Please note that all values here are machine-learned estimates of the indicated method's results, not actual calculations or measurements. Some random noise has been added.

Evaluating the minimum segregation energy (interface minus semiconductor interior, at the most favourable site) for an interface between Zr5Ge3 (Mn5Si3 type) and SiGe(001) containing S substituting for Si (remark: an idealized interface) with ML-r2SCAN gives about -3.62 eV.
The entry for the nearest-neighbour pair of the Ta-on-Si substitution and one Ga atom in place of a host Si atom in silicon records the ML-HSE06 pair binding energy (neutral charge states, negative if unbound) as 0.6 eV.
For the Fe-on-Si substitution immediately neighbouring the P_C substitutional defect in 3C-SiC (remark: all defects neutral), we find the ML-HSE06 pair binding energy to be 2.91 eV.
Q: What is the ML-r2SCAN segregation energy (dopant energy at the best interface site minus that inside the semiconductor) for a single Co interstitial sitting between the GdSi film and the Ge(001) surface (remark: an idealized interface)? A: -3.9 eV.
Question: For an empty Si lattice site with Mo substituting for Si as its nearest neighbour in SiC (F-43m), what is the defect-pair binding energy (all species neutral, positive for attraction) in ML-HSE06? Answer: 1.8 eV.
The ML-r2SCAN+rVV10 functional places the interfacial work of separation (both surfaces relaxed, impurity retained by the one that binds it more strongly) for a film of Ta(110) on ZrN(001) (rock salt structure) with 5.7 H atoms per square nanometre at the interface (remark: this method has passed no lab check, and failed one on pairs that react) at 2.5 J/m2.
We report the ML-HSE06 binding energy (drop in energy from two distant neutral defects to one neutral pair) for zinc-blende BAs containing Ru at a site normally held by B and the C_B substitutional defect as nearest neighbours as 0.1 eV.
In the case of one In atom in place of a host Ge atom and the As-on-Si substitution side by side in SiGe (F-43m), the pair binding strength (energy by which the neutral pair lies below its separate neutral constituents) from ML-HSE06 is 1.99 eV.
Here the neutral complex binding energy for a single Ti atom replacing C with the Na interstitial as its nearest neighbour in diamond is given by ML-HSE06 as 2.7 eV.
Method: ML-HSE06; property: pairing energy (isolated neutral defects minus neutral pair, positive if bound); structure: the Mo-on-Si substitution and one Ru atom in place of a host Si atom in adjacent positions in the Si lattice; value: 1.3 eV.
Within ML-HSE06, the binding energy of the added interstitial for the vacancy-dopant cluster Te3V in silicon with interstitial Cl attached (remark: all defects neutral) comes to 2.76 eV.
The relaxed separation energy per unit area obtained with ML-r2SCAN+rVV10 for the Ca(111)/N-ended ε-Fe2N-type Ta2N(11-21) interface after the addition of 2.9 H atoms per square nanometre (remark: this method has passed no lab check, and failed one on pairs that react) is 1.8 J/m2.
For Zn on the Si sublattice where TaB2 meets SiGe(110) (remark: an idealized interface), the segregation energy per atom (most stable interface position minus a position inside the semiconductor) expected from ML-r2SCAN is -1.3 eV.
If you need the neutral binding energy (referenced to the two isolated neutral defects, positive if pairing is favoured) for a complex of Hf substituting for Si and substitutional Ag at nearest-neighbour separation in silicon, ML-HSE06 gives 1.4 eV.
For reference, the ML-HSE06 pair binding energy (energy of the isolated neutral defects minus that of the neutral pair) for an interstitial B atom in the first coordination shell of the Ag_i defect in hexagonal La2O3 is 2.0 eV.
For a system consisting of the Ta interstitial at the buried interface of Ni3Ge (Cu3Au type)-covered Ge(001) (remark: an idealized interface), the ML-r2SCAN solute segregation energy (energy with the dopant at its preferred interface site less that with it in the semiconductor) is -3.5 eV.
If you need the neutral-pair binding energy for a single Ru interstitial taken up by the Al vacancy in LaAlO3 (R-3c), ML-HSE06 gives 9.1 eV.
The ML-r2SCAN data give the interface segregation energy for W at an interstitial site placed at the Y3Si5-on-SiGe(001) interface (remark: an idealized interface) as -1.81 eV.
